compound, symmetry, case, theory, remark, result
Hf3TiPd2Ru6, P4/mmm, -, ML-DFT (r2SCAN), -, plasma energy 4.7 eV
barium tetragermanate, "P321, trigonal", Ag-for-Ge substitution (Ag_Ge), "an ML model of the study of a defect (r²SCAN, against HSE06's band edges)", further charges may be stable, "energy of formation of the defect with the Fermi energy at the gap centre, in the growth limit that favours it 3.4 eV"
BaGeO3, Pnma, "Ge and Ba on each other's sites, charge: 0", ML-DFT (r2SCAN), -, energy cost of swapping two nearby atoms 5.6 eV
"amorphous SiO2/HfO2 with an oxide layer of Nb, at 10.9×10¹⁴ cations/cm²", -, -, ML-DFT (r2SCAN), a learned potential made the glass; this method failed a lab check; the HfO2 is largely crystalline, Vth change -0.24 V
melt-quenched amorphous 33.9Ta₂O₅-27.4Al₂O₃-38.7TiO₂ (mol%), -, -, ML-r²SCAN+rVV10, a learned potential made the glass, ΔE_form -3.1 eV per atom
interface between Eu and AlGaN₂(0001̄), -, -, ML-DFT (r2SCAN), -, interfacial energy 0.0 J m⁻²
CsRbLi₂Se₂, "Pnma, orthorhombic", -, ML-r²SCAN+rVV10, without LO-TO splitting, highest phonon wavenumber at q = 0 (without LO–TO splitting) 393 cm^-1
melt-quenched amorphous Ti₁₅Se₇₃Te₁₂, -, -, ML-r²SCAN+rVV10, a learned potential made the glass, density 4.5 g/cm3
La₃GaTe₆, "P2/m, monoclinic", Te antisite on the La site (Te_La), ML-r²SCAN with HSE06 band edges, further charges may be stable, E(+1/0) - E_VBM 0.5 eV
MgCd7Zn24Te31S, R3m, -, ML-HSEsol, -, estimated VBM–CBM gap 1.9 eV
"I4/mmm Ba3In2O6(001) on Pm-3m BaZrO3(100), fit 3", -, -, ML-r²SCAN+rVV10 with HSE06 band edges, -, E_v(Ba₃In₂O₆) - E_v(BaZrO₃) 0.5 eV
Zn₂MnHfO₆, "P2₁/c, monoclinic", -, ML-hybrid DFT (HSE06), -, estimated VBM–CBM gap 3.5 eV